Surrogate-model predictions

ML-predicted r²SCAN+rVV10 predicts that Pt(001)/TiSi(210) (FeB type) (remark: this method has passed no lab check, and failed one on pairs that react) has an ideal work of separation of 4.73 J m⁻². ML-predicted r²SCAN+rVV10 gives C40 NbGe2(10-10)/monoclinic Pt3Si(11-1) an ideal work of separation of 3.28 J m⁻².